RuNb5 [Cmmm]; ML-DFT-r2SCAN; reflectivity at 550 nm 64 %
InPd8Ni6 [P-3]; ML-DFT-r2SCAN; reflectivity at 550 nm 64 %
ZnPdRhCa2 [Imm2]; ML-DFT-r2SCAN; reflectivity at 550 nm 47 %
Zn11CuPd [C2/m]; ML-DFT-r2SCAN; reflectivity at 550 nm 72 %
YHf2Al5 [Immm]; ML-DFT-r2SCAN; reflectivity at 550 nm 54 %
TiNb2C2 [C2/m]; ML-DFT-r2SCAN; reflectivity at 550 nm 49 %
NiAu4Sr2S3 [P-4m2]; ML-DFT-r2SCAN; reflectivity at 550 nm 35 %
TiRe2Si2 [I4/mmm]; ML-DFT-r2SCAN; reflectivity at 550 nm 51 %
Sc2Ir4NiSi3 [P-4m2]; ML-DFT-r2SCAN; reflectivity at 550 nm 52 %
Ni9CeGe4 [I4/mcm]; ML-DFT-r2SCAN; reflectivity at 550 nm 53 %
MoTi [Fd-3m]; ML-DFT-r2SCAN; reflectivity at 550 nm 57 %
Cd4Y7C3N4 [I4/mmm]; ML-DFT-r2SCAN; reflectivity at 550 nm 36 %
Al11Ti5 [C2/m]; ML-DFT-r2SCAN; reflectivity at 550 nm 53 %
VB5IrPdPt [P21/c]; ML-DFT-r2SCAN; reflectivity at 550 nm 51 %
Sr3Pd2Cu [Pnma]; ML-DFT-r2SCAN; reflectivity at 550 nm 48 %
BaSc2MgAu [P4/mmm]; ML-DFT-r2SCAN; reflectivity at 550 nm 53 %